Ac2InTe in Fm-3m, (321) surface / ML-r2SCAN / specific surface energy 0.53 J/m²
tetragonal ZrAl<sub>3</sub>(101)/B1 LiF(100) contact / ML-r2SCAN+rVV10 with HSE06 band edges (remark: this method failed a lab check) / electron injection barrier 4.79 eV